Properties predicted by machine learning for possibly hypothetical materials.

We ran ML-r²SCAN+rVV10 on the TaSe₄Br homobilayer (remark: this method failed a lab check) and found that its work of separation is 0.275 J/m^2.